Estimated by a model fitted to DFT

Compound; Space group; Case; Functional; Migration barrier [eV]
4H-SiC; P6₃mc, #186; interstitial Mg (Mgᵢ) diffusion, 2+ charge state; surrogate r2SCAN; 2.36